Estimates, from a fitted model

Columns: ML-estimated total thermal conductivity [W/(cm K)]; ML-estimated Debye temperature θ_D [K]; ML-estimated enthalpy of formation [eV/atom]; ML-estimated volume per atom [Å^3]
Hg(TlSe2)2 = 0.0053, 130, -0.26, 28.1
IF = 0.0121, 140, -0.9, 25.2
Zn0.93Be0.07Se = 0.064, 280, -0.9, 22.2
Mn0.08Cd0.92F2 = 0.0283, 310, -2.5, 13.19
Ca2.88Mn0.024Al2Fe0.09Si3Pt0.006O12 = 0.067, 810, -3.4, 10.39
Cu3SbTe4 = 0.060, 210, -0.12, 27.0
Ba0.84Sr0.16F2 = 0.0316, 290, -4.2, 19.02
Sr2Cd2Bi3 = 0.0344, 150, -0.57, 32.0